amorphous C62H15Si23 at 2.051 g/cm³ / ML-r²SCAN+rVV10 (remark: a learned potential made the glass) / modulus of elasticity: 138 GPa
Sb₁₅Sc₁₆WO₄₈ (#146) / ML-r²SCAN / compression modulus: 71 GPa
Hg0.0625Zn0.9375Te/Zn0.0625Mg0.9375Se0.5Te0.5 on InP(001) / ML-HSE06+SOC (remark: this method failed a lab check) / ΔEc (Zn₀.₀₆₂₅Mg₀.₉₃₇₅Se₀.₅Te₀.₅ relative to Hg₀.₀₆₂₅Zn₀.₉₃₇₅Te): -0.11 eV
junction between ZnO and In₀.₃₁₂₅Al₀.₆₈₇₅N on a (0001) AlN substrate / ML-HSE06+SOC (remark: this method failed a lab check) / ΔEv (ZnO relative to In₀.₃₁₂₅Al₀.₆₈₇₅N): 0.10 eV
SrLaFePO6 (P1) / ML-r²SCAN+U / conduction-band effective mass: 12.3 m₀
amorphous (TeO₂)₀.₅(SiO₂)₀.₄₈(Ta₂O₅)₀.₀₂ / ML-r²SCAN+rVV10 (remark: a learned potential made the glass) / formation energy E_f: -2.02 eV atom⁻¹
amorphous Ge44Ag15Te18Se23 / ML-r²SCAN+rVV10 (remark: a learned potential made the glass) / formation energy E_f: 0.02 eV atom⁻¹
In0.5Al0.1875Ga0.3125As/GaAs0.125Sb0.875 on GaSb(001) / ML-HSE06+SOC (remark: this method failed a lab check) / ΔEc (GaAs₀.₁₂₅Sb₀.₈₇₅ relative to In₀.₅Al₀.₁₈₇₅Ga₀.₃₁₂₅As): 0.46 eV